Estimates, from a fitted model

ML-estimated lattice parameter c [nm]:
KGeAs (P63mc), 1.080
tetragonal In0.8113Ga0.0427Zr0.202Al0.944 (P4/mmm), 1.040
tetragonal CuH2Pb2I2ClO2 (I4_1/acd), 1.155
hexagonal PrIrMg (P-62m), 0.4828
rhombohedral Pt3Pb2Se2 (R-3m), 1.797
BaNi1.32Fe0.68Sb2 (I4/mmm), 1.399
hexagonal NdAg0.6In1.4 (P6_3/mmc), 0.712
tetragonal Ca2TeO (P4/nmm), 0.884